Surrogate-model predictions

formula; functional; work of separation W_sep [J m⁻²]
ZrC(100) [Fm-3m]/Ni3Si(111) [Pm-3m]; ML-estimated r²SCAN+rVV10; 2.87
NaInSe2(01-12) [R-3m]/Ga2O3(100) [C2/m]; ML-estimated r²SCAN+rVV10; 0.22